# A fitted model's guesses for known or invented materials

Calculations on F-terminated diamond(111) contacted by Pd<sub>2</sub>B with ML-r2SCAN with HSE06 band edges (remark: this method failed a lab check) yield a Schottky barrier height for electrons of 0.8 eV.
Calculations on Al<sub>5</sub>C<sub>3</sub>N(0001) on hexagonal CdSe(0001)A with ML-r2SCAN+rVV10 with HSE06 band edges yield a valence band offset of Al<sub>5</sub>C<sub>3</sub>N with respect to CdSe of 0.2 eV.
Calculations on CdTe(001) contacted by ScCu with ML-DFT (r2SCAN) yield an areal energy density of the interface of -0.5 J m⁻².
With ML-r2SCAN+rVV10, we obtain for the Ba<sub>6</sub>Ge<sub>2</sub>ON (001) surface (P2<sub>1</sub>/c) a specific surface energy of 0.6 J m⁻².
Calculations on Si<sub>18</sub>Ge<sub>5</sub>C (Cm) with ML-hybrid DFT (HSE06) yield a predicted energy gap of 0.8 eV.
With ML-r2SCAN+rVV10, we obtain for La4Mg3Al5 (C2/m) a shear modulus G of 37 GPa.
With ML-r2SCAN+U and HSE06, we obtain for AgFeV<sub>2</sub>O<sub>7</sub> (P-1) a static relative permittivity of 15.
With ML-r2SCAN+rVV10, we obtain for CsCdIn<sub>3</sub> (I4mm) a predicted energy gap of 0.0 eV.